Surrogate-model predictions

cubic RbCl(100) deposited on rhombohedral YOF(01-12) by estimated r²SCAN+rVV10 -> W_sep 0.33 J/m²
P63/mmc BaNiO3(11-20) on Fm-3m K2PtCl6(100) by estimated r²SCAN+rVV10 -> W_sep 0.54 J/m²
Pnma LaGaO3(001) on Fm-3m CsH(110) by estimated r²SCAN+rVV10 -> W_sep 0.75 J/m²
hexagonal LaSeF(10-10) deposited on tetragonal Ba2SnO4(001) by estimated r²SCAN+rVV10 -> W_sep 0.76 J/m²